Surrogate-model predictions

formula, space group, system, theory, remark, result
bixbyite In2O3, -, Zn on In's site next to a vacancy of O, ML-HSE06, shallow levels aren't counted, ε(+2/+1) − E_V 0.22 eV
monoclinic HfO2, -, complex of S at an O site and interstitial Co, estimated HSE06, shallow levels aren't counted, thermodynamic charge transition level (-1/-2) from the valence band 5.64 eV
rock-salt MgO, -, nearest-neighbor pair of zinc on the magnesium site and barium at a magnesium site, estimated HSE06, shallow levels aren't counted, thermodynamic charge transition level (+1/0) from the valence band 1.07 eV
wurtzite AlN, -, first-neighbour pair formed by a single K interstitial and As at a site normally held by N, ML-predicted HSE06, shallow levels aren't counted, E(+1/-1) − E_VBM 5.25 eV
rhombohedral perovskite LaAlO3, -, B on Al's site next to Be on Al's site, surrogate HSE06, shallow levels aren't counted, thermodynamic +3/+2 level above the valence band 0.15 eV
3C-SiC, -, single As atom replacing Si in the first coordination shell of the Ca-on-C substitution, estimated HSE06, shallow levels aren't counted, (0/-1) level measured from the valence band maximum 1.39 eV
α-Al2O3, R-3c, K replacing an Al atom paired with a missing Al atom, estimated HSE06, shallow levels aren't counted, -1/-2 ionization level above the VBM 2.3 eV
BN, F-43m, In on B's site next to interstitial Cr, ML-HSE06, shallow levels aren't counted, thermodynamic charge transition level (0/-1) from the valence band 5.09 eV